formula  method  remark  electron barrier [eV]
InAs with an amorphous Ta0.9Si0.1O2.45 overlayer  ML-r2SCAN with hybrid band edges  a learned potential made the glass; this method failed a lab check  2.6